Estimates, from a fitted model

For each compound: ML-estimated θ_D [K]; ML-estimated melting temperature T_m [K]; ML-estimated bulk modulus [GPa]; ML-estimated ΔH_f [eV per atom]; ML-estimated total thermal conductivity [W/m·K]
Mn3Ni, 426, 1400, 100, -0.14, 17.2
MoCl6AsNO, 159, 360, 10.5, -0.79, 0.92
Co0.86Ni0.14Sb3, 298, 1100, 96, -0.15, 5.4
SmBiTe, 195, 1600, 63, -1.2, 12.5
SmGe3Pt, 271, 1500, 111, -0.74, 16.9
Zr2In0.63Sn0.37Ga, 312, 1800, 103, -0.62, 11.4
Sm2Pb2O7, 376, 1800, 163, -2.3, 1.82
Al0.1Ga0.9N, 638, 2100, 200, -0.8, 32.0
LiCoSb, 310, 1100, 66, -0.34, 13.9
Fe6Mo6N [Fd-3m], 444, 1700, 270, -0.07, 6.5
CeRhSe4In2, 213, 1300, 59, -1.1, 1.12
Zr2Ni0.55Fe0.45, 231, 1300, 104, -0.30, 6.6
NaTe, 170, 820, 17.5, -0.8, 0.98
Hf6Zn7In16, 235, 1100, 80, -0.25, 28.7
LiCuF3, 419, 960, 56, -2.4, 2.55
HfO3, 427, 2000, 160, -2.9, 6.4
CaSm3Cr2B3O13, 553, 2000, 169, -3.2, 2.62
BiCo6LaP3Zn, 363, 1500, 138, -0.54, 4.74
Y0.784Lu0.196Bi0.02V0.97P0.03O4, 447, 2000, 135, -3.1, 6.6
SmGa6, 282, 880, 68, -0.36, 18.1
AuRh2, 307, 1700, 219, 0.12, 58
BaCaGe, 222, 1500, 32.3, -0.65, 1.07
Ti2Au, 308, 1600, 144, -0.32, 28.7
GeAu, 182, 680, 95, -0.01, 37.7